Calculated results with some random noise added

Within approximate HSE06, the first-neighbour pair formed by substitutional Sn on the Hf site and the N_i defect in monoclinic HfO2 in P21/c (remark: N_i can rearrange into a lower defect) is found to have an energy lowering upon pairing, Sn_Hf(0) + N_i(+1) → Sn_Hf–N_i(+1) of 0.18 eV.